Predictions of a model fitted to DFT for known or invented materials

We ran ML-r2SCAN+U on CoMg2VF8 (Cmmm) (at 300 K) and found that its isotopically pure lattice thermal conductivity is 10.1 W/(m K).

When AsNdOZn (P4/nmm, No. 129) (300 K) is calculated with ML-r²SCAN, the isotopically pure lattice thermal conductivity is 6.4 W/(m K).

We ran ML-r²SCAN on Y9Ga5S21 (yttrium gallium sulfide) (R3, No. 146) and found that its mean lattice thermal conductivity with one isotope of each element at 300 K by the Boltzmann equation in r2SCAN is 0.74 W/(m K).

When Sr2Zr7O16 (strontium zirconium oxide) (R-3, No. 148) is calculated with ML-r²SCAN, the mean lattice thermal conductivity with one isotope of each element at 300 K by the Boltzmann equation in r2SCAN is 6.0 W/(m K).

When Ag2Be9S10 (silver beryllium sulfide) (P-4m2, No. 115) (300 K) is calculated with ML-r²SCAN, the isotopically pure lattice thermal conductivity is 8.2 W/(m K).

We ran ML-r2SCAN+rVV10 on F2I2Mo (Immm, No. 71) and found that its mean lattice thermal conductivity with one isotope of each element at 300 K by the Boltzmann equation in r2SCAN is 4.4 W/(m K).

When Mg6In3Hg2Au3S14 (C2) (at 300 K) is calculated with ML-r²SCAN, the isotopically pure lattice thermal conductivity is 0.76 W/(m K).

When AgHNdO3Pr (Immm, No. 71) (300 K) is calculated with ML-r²SCAN, the isotopically pure lattice thermal conductivity is 3.9 W/(m K).

When Gd3BiO7 (gadolinium bismuth oxide) (Cmcm, No. 63) (300 K) is calculated with ML-r²SCAN, the isotopically pure lattice thermal conductivity is 2.38 W/(m K).

When Dy3FO12Se4 (P6_3mc, No. 186) (300 K) is calculated with ML-r²SCAN, the isotopically pure lattice thermal conductivity is 1.27 W/(m K).

When MgAl2Se4 (R-3m) (at 300 K) is calculated with ML-r2SCAN+rVV10, the isotopically pure lattice thermal conductivity is 11.3 W/(m K).

When La2FePtO6 (lanthanum iron platinum oxide) (P-1, No. 2) (300 K) is calculated with ML-r2SCAN+U, the isotopically pure lattice thermal conductivity is 3.4 W/(m K).

When Zn2Cr3NiS8 (zinc chromium nickel sulfide) (Aem2, No. 39) (300 K) is calculated with ML-r2SCAN+U, the isotopically pure lattice thermal conductivity is 11.0 W/(m K).

When Ca2WRe2O12 (calcium tungsten rhenium oxide) (C2/c, No. 15) (temperature: 300) is calculated with ML-r²SCAN, the mean lattice thermal conductivity with one isotope of each element at 300 K by the Boltzmann equation in r2SCAN is 1.21 W/(m K).

We ran ML-r2SCAN+U on Cu2TcO3 (copper technetium oxide) (C2/m, No. 12) (300 K) and found that its isotopically pure lattice thermal conductivity is 7.8 W/(m K).

We ran ML-r2SCAN+U on BiCuF6 (bismuth copper fluoride) (C2/m, No. 12) (300 K) and found that its isotopically pure lattice thermal conductivity is 1.93 W/(m K).

We ran ML-r²SCAN on CdCa2O3 (Pnma) and found that its mean lattice thermal conductivity with one isotope of each element at 300 K by the Boltzmann equation in r2SCAN is 6.7 W/(m K).

We ran ML-r²SCAN on Ba3RaC4O12 (C2/c) (at 300 K) and found that its isotopically pure lattice thermal conductivity is 0.90 W/(m K).

When TlHgGaF6 (thallium mercury gallium fluoride) (P312, No. 149) (300 K) is calculated with ML-r²SCAN, the isotopically pure lattice thermal conductivity is 0.71 W/(m K).

We ran ML-r2SCAN+D4 on ordered Mo0.25W0.75O3 (P4/nbm, No. 125) (temperature: 300) and found that its mean lattice thermal conductivity with one isotope of each element at 300 K by the Boltzmann equation in r2SCAN is 6.1 W/(m K).

When O9Si2Ta2 (Pmmn, No. 59) (temperature: 300) is calculated with ML-r²SCAN, the mean lattice thermal conductivity with one isotope of each element at 300 K by the Boltzmann equation in r2SCAN is 11.6 W/(m K).

We ran ML-r2SCAN+rVV10 on ScGeSe3 (R-3) (temperature: 300) and found that its mean lattice thermal conductivity with one isotope of each element at 300 K by the Boltzmann equation in r2SCAN is 6.7 W/(m K).

When Cu2GaAlTe2S2 (C2) is calculated with ML-r²SCAN, the mean lattice thermal conductivity with one isotope of each element at 300 K by the Boltzmann equation in r2SCAN is 6.4 W/(m K).

When La7YO12 (lanthanum yttrium oxide) (I2_12_12_1, No. 24) (300 K) is calculated with ML-r²SCAN, the isotopically pure lattice thermal conductivity is 5.6 W/(m K).

When CdSr3O4 (Cmmm) (at 300 K) is calculated with ML-r²SCAN, the isotopically pure lattice thermal conductivity is 4.1 W/(m K).

We ran ML-r²SCAN on Co2Si3Te3 (R-3, No. 148) (300 K) and found that its isotopically pure lattice thermal conductivity is 10.8 W/(m K).

We ran ML-r2SCAN+rVV10 on KHf2Br9 (potassium hafnium bromide) (P2/c, No. 13) (300 K) and found that its isotopically pure lattice thermal conductivity is 0.34 W/(m K).

We ran ML-r²SCAN on Li5TaO5 (lithium tantalum oxide) (Pm, No. 6) and found that its mean lattice thermal conductivity with one isotope of each element at 300 K by the Boltzmann equation in r2SCAN is 4.6 W/(m K).

When HgZn2Te3 (mercury zinc telluride) (Cc, No. 9) is calculated with ML-r2SCAN+rVV10, the mean lattice thermal conductivity with one isotope of each element at 300 K by the Boltzmann equation in r2SCAN is 1.76 W/(m K).

When NiO6Sb3 (P-3, No. 147) (300 K) is calculated with ML-r2SCAN+U, the isotopically pure lattice thermal conductivity is 2.73 W/(m K).

We ran ML-r2SCAN+rVV10 on O2SiSr2Te2 (P2_1/m, No. 11) (300 K) and found that its isotopically pure lattice thermal conductivity is 1.80 W/(m K).

When BIn3O6 (R-3, No. 148) is calculated with ML-r²SCAN, the mean lattice thermal conductivity with one isotope of each element at 300 K by the Boltzmann equation in r2SCAN is 8.6 W/(m K).